Machine-learning estimates, not calculations

{"compound": "Fm-3m TiN(100) on P2/c MgWO4(010)", "method": "ML-predicted r2SCAN+rVV10", "remark": "this method failed a lab check: work of separation", "work of separation (WoS) [J/m²]": 0.82}
{"compound": "NbAs(001) [I4₁md] on a RbI(100) [Fm-3m] substrate", "method": "ML-predicted r2SCAN+rVV10", "remark": "this method failed a lab check: work of separation", "work of separation (WoS) [J/m²]": 0.66}